Surrogate-model predictions for real and hypothetical materials.

When a-SiTe (atomic ratio Si:Te = 11:89) is calculated with ML-HSE06 (remark: a learned potential made the glass), the predicted gap without tail states is 1.28 eV.
When a-GeSiSe (atomic ratio Ge:Si:Se = 29:13:58) is calculated with ML-HSE06 (remark: a learned potential made the glass), the predicted gap without tail states is 2.27 eV.
When a-SiSbTeS (atomic ratio Si:Sb:Te:S = 4:11:76:9) is calculated with ML-r2SCAN+D3 (remark: a learned potential made the glass), the predicted gap without tail states is 0.94 eV.
When amorphous Al2O3/Ta2O5-doped SiO2 (3.7 mol% Al2O3 and 2.7 mol% Ta2O5) is calculated with ML-HSE06 (remark: a learned potential made the glass), the predicted electronic band gap taking tail states into account is 5.74 eV.
We ran ML-HSE06 on a-Y2O3-MgO-SiO2 (28.2 mol% Y2O3 and 21.8 mol% SiO2, balance MgO) (remark: a learned potential made the glass) and found that its predicted electronic band gap taking tail states into account is 5.06 eV.
We ran ML-HSE06 on a-GaGeSeS (atomic ratio Ga:Ge:Se:S = 3:36:22:39) (remark: a learned potential made the glass) and found that its predicted gap without tail states is 2.44 eV.
We ran ML-r2SCAN+D3 on a-GaGeSe (atomic ratio Ga:Ge:Se = 27:7:66) (remark: a learned potential made the glass) and found that its predicted gap without tail states is 1.67 eV.
We ran ML-HSE06 on amorphous Si41Al40Y19 oxide (remark: a learned potential made the glass) and found that its predicted electronic band gap taking tail states into account is 5.66 eV.
We ran ML-HSE06 on amorphous Sb17Ga3S40Te40 (remark: a learned potential made the glass) and found that its predicted gap without tail states is 1.36 eV.
When a-Al42.7La1.8O33.3N22.2 is calculated with ML-r2SCAN (remark: a learned potential made the glass), the predicted electronic band gap taking tail states into account is 2.86 eV.
We ran ML-r2SCAN+D3 on amorphous Sb24Te20Se56 (remark: a learned potential made the glass) and found that its predicted gap without tail states is 1.04 eV.
We ran ML-r2SCAN on a-Si29.4Ti5.2O58.3N7.2 (remark: a learned potential made the glass) and found that its predicted electronic band gap taking tail states into account is 2.50 eV.
When a-AsSbTeS (atomic ratio As:Sb:Te:S = 35:19:24:22) is calculated with ML-r2SCAN+D3 (remark: a learned potential made the glass), the predicted gap without tail states is 1.27 eV.
When amorphous Si83Sc17 oxide is calculated with ML-HSE06 (remark: a learned potential made the glass), the predicted electronic band gap taking tail states into account is 5.84 eV.
When a-Si26.1La6Sr5.2O55.2N7.5 is calculated with ML-HSE06 (remark: a learned potential made the glass), the predicted electronic band gap taking tail states into account is 4.82 eV.
When a-Si22.6Al9.8La6.6O43.3N17.7 is calculated with ML-HSE06 (remark: a learned potential made the glass), the predicted electronic band gap taking tail states into account is 4.43 eV.
We ran ML-r2SCAN on a-SiO2-Y2O3 (29 mol% Y2O3, balance SiO2) (remark: a learned potential made the glass) and found that its predicted electronic band gap taking tail states into account is 4.67 eV.
We ran ML-HSE06 on a-Si24.4Ta7.7O67.9 (remark: a learned potential made the glass) and found that its predicted electronic band gap taking tail states into account is 5.42 eV.
We ran ML-r2SCAN on a-Sr27.9Si10Al5.7O56.4 (remark: a learned potential made the glass) and found that its predicted electronic band gap taking tail states into account is 3.71 eV.
We ran ML-HSE06 on amorphous Ge76Mo24 oxide (remark: a learned potential made the glass) and found that its predicted electronic band gap taking tail states into account is 4.35 eV.
We ran ML-r2SCAN on amorphous As oxynitride with 27% N (remark: a learned potential made the glass) and found that its predicted electronic band gap taking tail states into account is 2.43 eV.
We ran ML-r2SCAN on amorphous Sr45Mn31Al24 oxide (remark: a learned potential made the glass) and found that its predicted electronic band gap taking tail states into account is 2.76 eV.
When a-Y2O3-SiO2-Al2O3 (37 mol% Y2O3 and 11.1 mol% Al2O3, balance SiO2) is calculated with ML-r2SCAN (remark: a learned potential made the glass), the predicted electronic band gap taking tail states into account is 4.54 eV.
We ran ML-r2SCAN on amorphous Dy53Y28Si19 oxide (remark: a learned potential made the glass) and found that its predicted electronic band gap taking tail states into account is 4.19 eV.